# Estimates from a network trained on simulations for possibly hypothetical materials (not calculations)

KNF₅ (C2/m) was studied in ML-r2SCAN+rVV10, where its conduction-band effective mass equals 11.6 mₑ.